Estimates for ideal, clean interfaces

ML-r2SCAN+rVV10 predicts that TaAs2 (20-1)/ZnSb2O6 (101) (remark: this method failed a lab check: work of separation) has a work of separation (WoS) of 1.1 J/m^2. ML-r2SCAN+rVV10 gives the Cr (110)/Cu2O (111) interface (remark: this method failed a lab check: a work of adhesion's change between two substrates) an interfacial cleavage energy of 3 J/m^2. ML-r2SCAN+rVV10 gives ScPd3 (110)/CuInO2 (11-20) (remark: this method failed a lab check: work of separation) a work of separation (WoS) of 2.9 J/m^2. ML-r2SCAN+rVV10 predicts that TiAl (101)/TiIr3 (111) has a work of separation (WoS) of 5.5 J/m^2. ML-r2SCAN+rVV10 gives TiSi (210)/ferroelectric orthorhombic ZrO2 (100) (remark: this method failed a lab check: work of separation) a work of separation (WoS) of 1.9 J/m^2. ML-r2SCAN+rVV10 gives Fm-3m MgSe(100) on P4/nmm BiOI(001) a work of separation (WoS) of 0.4 J/m^2. ML-r2SCAN+rVV10 predicts that Fm-3m Pb(110) on I41md NbP(001) has a work of separation (WoS) of 2.5 J/m^2. ML-r2SCAN+rVV10 predicts that ScB12 (110)/LaRh2 (110) has a work of separation (WoS) of 4.2 J/m^2. ML-r2SCAN+rVV10 gives Zr5Si3 (10-10)/Ti2GaN (0001) a work of separation (WoS) of 4.4 J/m^2. ML-r2SCAN+rVV10 predicts that Zn (10-10)/Ni2Si (101) has a work of separation (WoS) of 2.6 J/m^2. ML-r2SCAN+rVV10 gives Y2C (10-14)/hexagonal Co (0001) a work of separation (WoS) of 2.8 J/m^2. ML-r2SCAN+rVV10 gives Bi2O3 (010)/tetragonal HfO2 (101) a work of separation (WoS) of 0.6 J/m^2. ML-r2SCAN+rVV10 gives WN (10-12)/DyCl3 (010) (remark: this method failed a lab check: work of separation) a work of separation (WoS) of 0.9 J/m^2. ML-r2SCAN+rVV10 gives Au (111)/Ta3B2 (110) a work of separation (WoS) of 4.2 J/m^2. ML-r2SCAN+rVV10 predicts that AlB2-type YSi2 (11-20)/Co2FeGa (111) has a work of separation (WoS) of 4.2 J/m^2. ML-r2SCAN+rVV10 gives P63/mmc MoS2(0001) on R-3 YI3(0001) a work of separation (WoS) of 0.2 J/m^2.